Y2GaS (space group Cmcm); ML-DFT (r2SCAN); shear modulus 53 GPa
Au2 Ge1 Se1 Te2 (space group Imm2, No. 44); ML-r2SCAN+rVV10; shear modulus 15 GPa
BeAl2SiO6 (space group C2); ML-r2SCAN+rVV10; shear modulus 132 GPa
Li2 Nb1 Zr6 (space group P6̄2m, No. 189); ML-DFT (r2SCAN); shear modulus 29 GPa
Ag1 Al1 Pd4 (space group C2/m, No. 12); ML-DFT (r2SCAN); shear modulus 47 GPa
W2ZrCo (space group Fm-3m); ML-DFT (r2SCAN); shear modulus 74 GPa
Be8Al8TaSi7N24 (space group P1); ML-DFT (r2SCAN); shear modulus 145 GPa
Br7 S1 Sr2 Ti1 (space group C2/m, No. 12); ML-r2SCAN+D4; shear modulus 8 GPa
Ag1 Hf2 Sc2 (space group I4/mmm, No. 139); ML-DFT (r2SCAN); shear modulus 43 GPa
RbPaO3 (space group Pm-3m); ML-DFT-PBEsol; shear modulus 68 GPa
La1 O4 Pt2 (space group I4₁/a, No. 88); ML-DFT (r2SCAN); shear modulus 45 GPa
ScZrPt4Ru2 (space group P-6m2); ML-DFT (r2SCAN); shear modulus 87 GPa
Co2 Ti3 V1 (space group Fd3̄m, No. 227); ML-DFT-PBEsol; shear modulus 48 GPa
Cu2 Ga4 Na3 Si2 Zn4 (space group I2₁2₁2₁, No. 24); ML-DFT (r2SCAN); shear modulus 34 GPa
Ca1 Cd1 O6 Ti2 (space group R3, No. 146); ML-DFT (r2SCAN); shear modulus 65 GPa
Ba1 Sc3 Te4 (space group R3̄m, No. 166); ML-r2SCAN+rVV10; shear modulus 29 GPa
Ca1 S2 Si3 (space group R3̄m, No. 166); ML-DFT (r2SCAN); shear modulus 41 GPa
Ag1 Au2 Ge1 (space group Pm3̄, No. 200); ML-DFT (r2SCAN); shear modulus 19 GPa
F1 Ge2 Mg6 (space group Immm, No. 71); ML-DFT (r2SCAN); shear modulus 29 GPa
Ag1 As4 Ga1 Ge2 (space group I4̄, No. 82); ML-DFT-PBEsol; shear modulus 33 GPa
Sr2Zn18Co3Ag10 (space group Pm); ML-DFT (r2SCAN); shear modulus 28 GPa
Ag1 B2 O2 Sc2 (space group R3̄m, No. 166); ML-DFT (r2SCAN); shear modulus 88 GPa
C₆H₁₀Cu₄Br₄N₈S₂ (space group P1̄, No. 2); ML-r2SCAN+rVV10; shear modulus 9 GPa
Ba4 Bi3 Cs3 Pd5 (space group P4₂/nnm, No. 134); ML-DFT (r2SCAN); shear modulus 10 GPa
C3 Mo2 S3 Ti4 (space group Amm2, No. 38); ML-DFT (r2SCAN); shear modulus 123 GPa
Ac1 Ga1 Hf2 (space group F4̄3m, No. 216); ML-DFT (r2SCAN); shear modulus 26 GPa
Cu2 Er1 Ni2 Y1 (space group P3m1, No. 156); ML-DFT (r2SCAN); shear modulus 32 GPa
MgTiCoPd (space group F-43m); ML-DFT (r2SCAN); shear modulus 63 GPa
Cu1 In2 Sc6 (space group P6̄2m, No. 189); ML-DFT (r2SCAN); shear modulus 39 GPa
Ca8Al8O19 (space group Cm); ML-DFT (r2SCAN); shear modulus 59 GPa
Mg1 Sb1 Te1 (space group C2/m, No. 12); ML-r2SCAN+rVV10; shear modulus 11 GPa
Ag6 Ni1 Pt1 (space group Fm3̄m, No. 225); ML-DFT (r2SCAN); shear modulus 40 GPa